Learned estimates of DFT results for known or invented materials

With ML-DFT (r2SCAN), we obtain for Ca12In4Cu4O3 (Pm-3) a formation energy of -1.01 eV/atom.
Calculations on zinc metagermanate (0001) contacted by tantalum nitride (10-10) (P-62m), fit 2 with ML-r2SCAN+rVV10 with HSE06 band edges (remark: this method failed a lab check) yield an electron barrier of 0.02 eV.
With ML-r2SCAN+rVV10, we obtain for Al2Si4O11 (2L) (remark: this method failed a lab check) a work of separation of 0.239 J/m².
With ML-r2SCAN+rVV10, we obtain for NaInI2Br2 (P1) a mean electron effective mass of 0.84 m_e.